Rough figures, taken from calculations and perturbed at random

[approximate HSE06] wurtzite GaN [P63mc], Mg occupying one Ga site paired with one Fe atom in place of a host Ga atom at nearest-neighbour distance: binding energy for Fe_Ga(0) + Mg_Ga(-1) → Fe_Ga–Mg_Ga(-1) = -0.25 eV